Estimates, from a fitted model

Table. ML-estimated forbidden gap [electron volts].
Ga2FeTe4 0.99
SrFe2Se4 0.52
Ca0.7Ni0.3V2As2O10 2.10
Eu2Cr2Si5Bi2N14 1.74
Mg3Si2W3O16 4.05
Bi2O2.77S0.23 2.61
RbEuH3 2.17
Na3Tl3Ag2Se7 1.24
Mo0.38W0.62S2 (P6_3/mmc, hexagonal) 2.00
In2GeSe 0.52
As1.8Sb0.2S5 2.28
Tl0.96Ag0.04Se 0.83
NaNbO7Te1.99W0.01 3.52
BaSn1.94Hg0.06H2O4 2.74
Ge2HN3 3.90
La0.4Nd1.6Se3 1.54
Cs0.18K2.82P 1.05
RbRhPbBr6 1.80
Cu2GeTe2.14S0.86 (Imm2, orthorhombic) 0.55
Rb2Pt2Cl6 (I4/m, tetragonal) 2.16
BiPd2I3S2 1.09
Rb3Gd2Na3S7 3.11
Eu2Co0.6Zn0.4Ge2S6O 2.30
RbIrAgS3 (Cmcm) 1.21
InSb0.9P0.1 0.20
Rb2SnCl5.5Br0.5 3.93
Ge0.8Sn0.2S (Pnma, orthorhombic) 1.45
Ag2MnPdSe4 0.69
CuTa2PS10 1.60
KGdCdS3 3.35
Y0.6Lu1.4CdSe4 1.87
Ca2NdTaO6 4.50